## BaCr3Ag3Te8MoO24 (Pna21, no. 33)
ML-r2SCAN+U results
formation energy: -1.46 eV/atom

## MnNiRhAg (F-43m, no. 216)
ML-DFT (r2SCAN) results
formation energy: -0.06 eV/atom

## Mn2Te3O8 (C2/c, no. 15)
ML-r2SCAN+U results
formation energy: -1.49 eV/atom

## Ta7B6 (R-3)
ML-DFT (r2SCAN) results
formation energy: -0.78 eV/atom

## Ba2Ga2Se5 (Pbca, no. 61)
ML-r2SCAN+rVV10 results
formation energy: -1.52 eV/atom

## SrZnCdHgTe2Se2 (Pm, no. 6)
ML-r2SCAN+rVV10 results
formation energy: -0.87 eV/atom

## HgZn6Ga2S9Cl2 (Imm2, no. 44)
ML-r2SCAN+rVV10 results
formation energy: -0.92 eV/atom

## Mg7MnO8 (Fm-3m, no. 225)
ML-r2SCAN+U results
formation energy: -2.91 eV/atom

## SrTi2Si2 (I4/mmm)
ML-r2SCANh results
formation energy: -0.54 eV/atom

## Ti4MnBi2 (I4/mcm, no. 140)
ML-DFT (r2SCAN) results
formation energy: -0.28 eV/atom

## Ca28HfTiZn13Pd21 (R3m)
ML-DFT (r2SCAN) results
formation energy: -0.56 eV/atom

## Mg5Mn5Si2Ge3O20 (P-1)
ML-r2SCAN+U results
formation energy: -2.51 eV/atom